* amorphous Ga$_{25}$Si$_{16}$Se$_{59}$ (at.%): ML-r2SCAN+D3 (remark: a learned potential made the glass) formation energy -0.50 eV/atom